Please note that all values here are machine-learned estimates of the indicated method's results, not actual calculations or measurements. Some random noise has been added.

We report the ML-r2SCAN segregation energy per dopant atom for P on a host lattice site in the interfacial region of TiCu2Al/Ge (111) (remark: an idealized interface) as -1.9 eV.
This section concerns the complex formed by a substitutional Y impurity at the N site and a Ta interstitial defect in sinoite (disilicon dinitride oxide), whose binding energy (energy released on pairing) for neutral defects in ML-HSE06 is 3.8 eV.
Entry for the Ti interstitial at the interface that Ge (110) forms with TaPd2 (remark: an idealized interface): ML-r2SCAN segregation energy per dopant atom = about -2.6 eV.
The ML-r2SCAN result for the relaxed adhesion energy (work per area to split the interface, minimized over which surface keeps the impurity) of Pb (111) on B-terminated TaB2 (0001) (aluminium diboride type) with S at an areal density of 13.5 nm^-2 where the two meet (remark: not checked against measurements) is about 0.2 J/m^2.
For the binding energy (positive if they attract) (between neutral defects) of Se replacing O next to Bi replacing O (SeO–BiO) in ZrSiO4 (#141), ML-HSE06 yields about 1.08 eV.
In the ML-HSE06 description of the F(Ge)–Al(i) complex in zinc-blende SiGe (F-43m, atomically ordered alloy), the Eb for neutral pair from neutral constituents (positive = bound) is 4.1 eV.
[ML-r2SCAN] The bulk-to-interface segregation energy for substitutional Se on the Si site in the interfacial region of HfGe2 (C49)/Si (001) (remark: an idealized interface) is -2.3 eV.
The entry for the complex formed by iron at an interstitial site and a titanium-on-beryllium substitution in wurtzite BeO (#186) records the ML-HSE06 pair binding energy for neutral defects (energy released on pairing) as 0.00 eV.
The predicted dopant segregation energy for As substituting for Si at the VGe2 (CrSi2 type)/Si (111) interface (remark: an idealized interface), using ML-r2SCAN, is about -0.9 eV.
Density functional theory with ML-r2SCAN puts the interfacial segregation energy (energy at the preferred interface site, taking the semiconductor interior as zero) for Zn at a site normally held by Si at the interface of Al on SiGe (001) (remark: an idealized interface) at about -0.2 eV.
For a film of Rh (001) on Ti2N (111) (anti-rutile type) with 14.0 atoms/nm² of F at the interface (remark: this method has passed no lab check, and failed one on pairs that react), the relaxed work of separation at the ML-r2SCAN+rVV10 level of theory is 0.7 J/m^2.
The ML-r2SCAN prediction for the segregation energy per atom (most stable interface position minus a position inside the semiconductor) of an interstitial Fe atom at the interface of Ge (001) with an overlayer of YPb3 (remark: an idealized interface) is about -2.3 eV.
For a substitutional Y impurity at the Ge site complexed with a substitutional B impurity at the Ge site in zinc-blende Si0.5Ge0.5 (ordered alloy structure), the ML-HSE06 E_bind (isolated defects minus complex) for neutral defects is 0.7 eV.
Question: For Li at an interstitial site where Nb meets Si (110) (remark: an idealized interface), what is the segregation energy (best interface site versus semiconductor bulk, negative values favour pile-up) in ML-r2SCAN? Answer: -0.2 eV.
This section concerns Br on O's site next to interstitial Co in rutile TiO2 (P42/mnm), whose binding energy (positive if they attract) (between neutral defects) in ML-HSE06 is about -0.5 eV.
The value we adopt for the ML-HSE06 binding energy for neutral pair from neutral constituents (positive = bound) of Ge on Ga's site next to H on O's site in β-Ga2O3 (C2/m) is about 1.2 eV.
Applied to C on Si's site next to vanadium on Si's site in beta-Si3N4 (P63/m), ML-HSE06 gives the association energy for neutral defects (energy released on pairing) as 1.5 eV.
We report the ML-HSE06 E_b (isolated defects minus complex) for neutral defects for the Pt–vacancy complex (PtZn–VZn) in wurtzite zinc(II) oxide as 3.0 eV.
